Estimated by a model fitted to DFT

anatase TiO2 (I4_1/amd), migration of the Cr interstitial, q=+2; ML-predicted r2SCAN; migration barrier: 1.03 eV
zinc-blende BAs (F-43m), migration of the O interstitial, q=-2; ML-r2SCAN; migration barrier: 1.69 eV
bixbyite In2O3 (Ia-3), Zr–As defect pair (Zr(In)–As(O)); ML-predicted HSE06 (remark: shallow levels aren't counted); transition level (4+/2+) above Ev: 1.17 eV
corundum (Al2O3), Sr–As defect pair (Sr(Al)–As(O)); ML-HSE06 (remark: shallow levels aren't counted); transition level (2+/0) below Ec: 5.66 eV
alpha-Ge, Fe–Sb defect pair (Fe(i)–Sb(Ge)); surrogate HSE06; E_bind (energy released on pairing) for Sb(Ge)^+ + Fe(i)^0 -> (Sb(Ge)-Fe(i))^+: 0.02 eV
diamond cubic Si (Fd-3m), Mn–Be defect pair (Mn(i)–Be(Si)); ML-estimated HSE06; E_bind (energy released on pairing) for Fermi energy at mid-gap: 1.94 eV
InGaZnO4 (P2/m), K–N defect pair (K(i)–N(O)), an ordered alloy; ML-estimated HSE06 (remark: shallow levels aren't counted); donor level (+/0) above Ev: 1.51 eV
baddeleyite (ZrO2), Si–F defect pair (Si(O)–F(O)); ML-estimated HSE06 (remark: shallow levels aren't counted); transition level (3+/+) above Ev: 2.72 eV
2H-WS2 (P6_3/mmc), O–Mg defect pair (O(S)–Mg(W)); ML-predicted HSE06; E_bind (energy released on pairing) for Mg(W)^- + O(S)^0 -> (Mg(W)-O(S))^-: 0.79 eV
monoclinic HfO2 (P21/c), Be on Hf's site next to Re on Hf's site; ML-predicted HSE06 (remark: shallow levels aren't counted); transition level (3-/4-) below Ec: 0.14 eV
C (Fd-3m), B-vacancy complex (V(C)–B(C)); surrogate HSE06; E_bind (energy released on pairing) for Fermi energy at the valence band edge: 3.79 eV
zinc-blende ZnS (F-43m), Ge on Zn's site next to interstitial Li; surrogate HSE06; E_bind (energy released on pairing) for Ge(Zn)^0 + Li(i)^+ -> (Ge(Zn)-Li(i))^+: 0.4 eV